Surrogate-model predictions

zinc-blende InP, Ga replacing an In atom paired with a missing In atom by ML-HSE06 → binding energy (positive if they attract) (Fermi level at the conduction band's bottom) -0.02 eV
HfZrO4 (Pc), Mg on Hf's site next to interstitial N, an ordered alloy by ML-predicted HSE06 → binding energy (positive if they attract) (between neutral defects) 4.07 eV
4H-SiC, S at a site normally held by C directly beside the Cl-on-C substitution by surrogate HSE06 → association energy for Cl_C(0) + S_C(+1) → Cl_C–S_C(+1) 0.85 eV
germanium, Zn_Ge-Cu_i pair by ML-HSE06 → binding energy, neutral complex from neutral partners 1.52 eV
diamond cubic Si (Fd-3m), Bi on Si's site next to vanadium (V, which isn't a vacancy) on Si's site by ML-HSE → binding energy (positive if they attract) (between neutral defects) 1.05 eV
wurtzite AlN, C on Al's site next to interstitial Na by ML-predicted HSE06 → binding energy (attraction positive) for C_Al(-1) + Na_i(+1) → C_Al–Na_i(0) 1.87 eV
zinc-blende GaAs, Mg substituting for Ga as a nearest neighbour of the W-on-Ga substitution by ML-estimated HSE06 → binding energy for E_F pinned at the valence band's top 0.74 eV
bulk 2H-MoS2, I on S's site next to Lu on Mo's site by surrogate HSE06 → energy released by the reaction I_S(+1) + Lu_Mo(-1) → I_S–Lu_Mo(0) 0.48 eV
zinc-blende ZnTe, complex of substitutional S on the Te sublattice and a Te atom at an interstitial site by ML-predicted HSE06 → binding energy (positive if they attract) (S_Te(0) + Te_i(+1) → S_Te–Te_i(+1)) 0.45 eV
theta-Al2O3 (C2/m), substitutional carbon on the oxygen sublattice paired with sodium substituting for aluminum by ML-predicted HSE06 → complex binding energy, C_O(+3) + Na_Al(-1) → C_O–Na_Al(+2) 5.21 eV
monoclinic ZrO2, Cu_i defect next to one H atom in an interstitial position by ML-estimated HSE06 → binding energy (positive if they attract) (Fermi level at the conduction band's bottom) 0.16 eV
wurtzite GaN (P63mc), first-neighbour pair formed by the Si_Ga substitutional defect and the Li_i defect by ML-estimated HSE06 → defect-pair binding energy for Si_Ga(+1) + Li_i(+1) → Si_Ga–Li_i(+2) -0.5 eV